Machine-learning estimates, not calculations

estimated HSE06 hybrid DFT run on α-quartz germanium(IV) oxide in P3₁21, cadmium–tin complex (CdGe–SnGe) finished: complex binding energy (neutral defects, energy cost of separating the pair) = 0.32 eV
estimated HSE06 hybrid DFT run on 4H-SiC in P63mc, vacancy of C next to interstitial Cu finished: complex binding energy ((V_C-Cuᵢ)⁻ from V_C⁰ + Cuᵢ⁻, energy cost of separating the pair) = 3.33 eV
surrogate HSE06 hybrid DFT run on ZnTe in F-43m, As on Zn's site next to Ni on Zn's site finished: complex binding energy ((As_Zn-Ni_Zn)⁻ from As_Zn⁰ + Ni_Zn⁻, energy cost of separating the pair) = 0.27 eV
ML-estimated HSE06 hybrid DFT run on wurtzite gallium mononitride in P6₃mc, lithium–silicon complex (LiGa–SiN) finished: complex binding energy (neutral defects, energy cost of separating the pair) = 2.96 eV
surrogate HSE06 hybrid DFT run on C in Fd-3m, vacancy of C next to interstitial Li finished: complex binding energy ((V_C-Liᵢ)⁻ from V_C⁻ + Liᵢ⁰, energy cost of separating the pair) = 6.8 eV
ML-HSE06 hybrid DFT run on corundum (aluminum(III) oxide), scandium–silicon complex (ScAl–SiAl) (remark: shallow levels aren't counted) finished: (+/-) thermodynamic transition level below the conduction band edge = 1.54 eV
estimated HSE06 hybrid DFT run on zinc-blende GaAs in F-43m, B on Ga's site next to Nb on Ga's site (remark: shallow levels aren't counted) finished: (2+/+) thermodynamic transition level above the valence band edge = 0.36 eV
ML-predicted HSE06 hybrid DFT run on hafnium zirconate (HfZrO₄) in Pc, copper–germanium complex (CuHf–GeHf), ordered alloy (remark: shallow levels aren't counted) finished: (3-/5-) thermodynamic transition level below the conduction band edge = 0.96 eV
surrogate HSE06 hybrid DFT run on elemental silicon-I, gold–molybdenum complex (AuSi–MoSi) finished: complex binding energy ((Au_Si-Mo_Si)⁺ from Au_Si⁰ + Mo_Si⁺, energy cost of separating the pair) = 1.44 eV
ML-HSE06 hybrid DFT run on hafnium(IV) oxide (HfO₂) in Pca2₁, tellurium–hydrogen complex (Te_O–Hᵢ) finished: complex binding energy (Fermi level at the host's own trapped hole's level, energy cost of separating the pair) = -0.95 eV
ML-HSE06 hybrid DFT run on alpha-quartz SiO2 in P3221, Sc on Si's site next to a vacancy of Si finished: complex binding energy ((Sc_Si-V_Si)⁵⁻ from Sc_Si⁻ + V_Si⁴⁻, energy cost of separating the pair) = -1.42 eV
ML-HSE06 hybrid DFT run on 2H-WS2 in P63/mmc, Al on W's site next to Ti on W's site finished: complex binding energy ((Al_W-Ti_W)⁻ from Al_W⁻ + Ti_W⁰, energy cost of separating the pair) = 0.14 eV